Estimates for ideal, clean interfaces

ML-predicted r2SCAN+rVV10 gives a film of ScPd₃ (100) on tin selenide (111) (Cmcm) (remark: this method failed a lab check: work of separation) a work per unit area to separate the interface into two free surfaces of 2.1 J/m2.
ML-predicted r2SCAN+rVV10 gives P63/mmc Os(0001) on Pm-3m KTaO3(100) (remark: this method failed a lab check: work of separation) a work per unit area to separate the interface into two free surfaces of 0.6 J/m2.
ML-predicted r2SCAN+rVV10 predicts that P4/mbm Ta3B2(100) on Cmcm BaPd(010) has a work per unit area to separate the interface into two free surfaces of 2.4 J/m2.
ML-predicted r2SCAN+rVV10 gives I41/amd Sn(101) on Pnma Ca3AsN(110) (remark: this method failed a lab check: work of separation) a work per unit area to separate the interface into two free surfaces of 1.2 J/m2.
ML-predicted r2SCAN+rVV10 gives a film of Pd₇Se₂ (100) on AlTi₄N₃ (0001) a work per unit area to separate the interface into two free surfaces of 4.4 J/m2.
ML-predicted r2SCAN+rVV10 gives a film of Nb₃Au (111) on K₃OI (100) (remark: this method failed a lab check: work of separation) a work per unit area to separate the interface into two free surfaces of 2.1 J/m2.
ML-predicted r2SCAN+rVV10 predicts that a film of calcium (111) on hexagonal lanthanum (0001) has a work per unit area to separate the interface into two free surfaces of 1.4 J/m2.
ML-predicted r2SCAN+rVV10 predicts that a film of Cu₃Au (100) on Cu₆Sn₅ (001) has a work per unit area to separate the interface into two free surfaces of 2.6 J/m2.
ML-predicted r2SCAN+rVV10 predicts that a film of LaRh (010) on dihafnium silicide (001) has a work per unit area to separate the interface into two free surfaces of 2.9 J/m2.
ML-predicted r2SCAN+rVV10 predicts that P42/mnm IrO2(101) on I4122 CdAs2(100) (remark: this method failed a lab check: work of separation) has a work per unit area to separate the interface into two free surfaces of 1.4 J/m2.
ML-predicted r2SCAN+rVV10 predicts that a film of Ta₃B₂ (100) on Nb₃Al₂C (100) has a work per unit area to separate the interface into two free surfaces of 4.8 J/m2.
ML-predicted r2SCAN+rVV10 predicts that a film of Ta₂AlC (0001) on cadmium (0001) has a work per unit area to separate the interface into two free surfaces of 3.4 J/m2.
ML-predicted r2SCAN+rVV10 predicts that Fd-3m ScNi2(110) on I-43m Li3NbO4(110) (remark: this method failed a lab check: work of separation) has a work per unit area to separate the interface into two free surfaces of 1.7 J/m2.
ML-predicted r2SCAN+rVV10 gives a film of trinickel silicide (100) on niobium phosphide (001) a work per unit area to separate the interface into two free surfaces of 5.2 J/m2.
ML-predicted r2SCAN+rVV10 gives a film of palladium (100) on thorium silicate (110) (remark: this method failed a lab check: work of separation) a work per unit area to separate the interface into two free surfaces of 1.2 J/m2.
ML-predicted r2SCAN+rVV10 gives a film of cobalt monosilicide (111) on platinum diselenide (0001) a work per unit area to separate the interface into two free surfaces of 2.2 J/m2.
ML-predicted r2SCAN+rVV10 gives silver (111) deposited on lanthanum oxyorthosilicate (100) (remark: this method failed a lab check: a work of adhesion's change between two substrates) a reversible work per unit area to separate the interface into two free surfaces of 0.8 J/m2.
ML-predicted r2SCAN+rVV10 gives a film of HfW₂ (110) on trinickel diselenide (011̄2) a work per unit area to separate the interface into two free surfaces of 3.8 J/m2.
ML-predicted r2SCAN+rVV10 gives a film of tungsten disulfide (0001) on Bi₂Al₄O₉ (010) a work per unit area to separate the interface into two free surfaces of 0.2 J/m2.
ML-predicted r2SCAN+rVV10 gives Fm-3m La(100) on Pmc21 AlGaN2(110) [wurtzite (10-10)] (remark: this method failed a lab check: work of separation) a work per unit area to separate the interface into two free surfaces of 2.4 J/m2.
ML-predicted r2SCAN+rVV10 gives Cu(111) on HfSi(111) (FeB structure) (remark: this method has passed no lab check, and failed one on pairs that react) a reversible work per unit area to separate the interface into two free surfaces of 2.9 J/m2.
ML-predicted r2SCAN+rVV10 predicts that a film of Pt₃Ge (101) on yttrium orthoferrite (110) (remark: this method failed a lab check: work of separation) has a work per unit area to separate the interface into two free surfaces of 1.9 J/m2.
ML-predicted r2SCAN+rVV10 predicts that a film of ZrW₂ (111) on yttrium dihydride (111) has a work per unit area to separate the interface into two free surfaces of 2.6 J/m2.
ML-predicted r2SCAN+rVV10 predicts that a film of molybdenum (110) on ZrW₂ (100) has a work per unit area to separate the interface into two free surfaces of 5.4 J/m2.
ML-predicted r2SCAN+rVV10 gives Cmmm Nb5B6(010) on Pnma PbCl2(001) (remark: this method failed a lab check: work of separation) a work per unit area to separate the interface into two free surfaces of 1.6 J/m2.
ML-predicted r2SCAN+rVV10 predicts that a film of magnesium (0001) on dicobalt silicide (101) has a work per unit area to separate the interface into two free surfaces of 2.9 J/m2.
ML-predicted r2SCAN+rVV10 predicts that Pm-3m TiRu(100) on P41212 Ti5Si4(001) has a work per unit area to separate the interface into two free surfaces of 5.2 J/m2.
ML-predicted r2SCAN+rVV10 gives P4/nmm TmOI(001) on R-3m Ba3As2O8(01-12) a work per unit area to separate the interface into two free surfaces of 0.3 J/m2.
ML-predicted r2SCAN+rVV10 gives a film of rubidium sulfide (111) on barium metasilicate (001) a work per unit area to separate the interface into two free surfaces of 0.5 J/m2.
ML-predicted r2SCAN+rVV10 predicts that Pm-3m LiTl(110) on Pnma Bi2S3(100) (remark: this method failed a lab check: work of separation) has a work per unit area to separate the interface into two free surfaces of 0.7 J/m2.
ML-predicted r2SCAN+rVV10 predicts that a film of holmium monotelluride (100) on TaRu (101) has a work per unit area to separate the interface into two free surfaces of 2.2 J/m2.
ML-predicted r2SCAN+rVV10 gives titanium aluminide (101) deposited on diamond-type carbon (110) (remark: this method failed its lab check) a reversible work per unit area to separate the interface into two free surfaces of 4.8 J/m2.